According to ML-r²SCAN+rVV10 with HSE06 band edges, the hexagonal PdTe (10-10)/tetragonal PbBrF (001) interface (remark: this method failed a lab check) has an n-type barrier height of 0.85 eV.